Values estimated by a neural network:

ScZn4BPt3 [Pa-3] by ML-r2SCAN meta-GGA -> product of resistivity and mean free path 30.9 ×10⁻¹⁶ Ω m²
Ti2Cu2Al [P4/mbm] by ML-r2SCAN meta-GGA -> product of resistivity and mean free path 18.5 ×10⁻¹⁶ Ω m²
orthorhombic Ni<sub>2</sub>IrSi [No. 69] by ML-r2SCAN meta-GGA -> product of resistivity and mean free path 18.8 ×10⁻¹⁶ Ω m²
tetragonal Zr<sub>4</sub>FeP [No. 119] by ML-r2SCAN meta-GGA -> product of resistivity and mean free path 24.9 ×10⁻¹⁶ Ω m²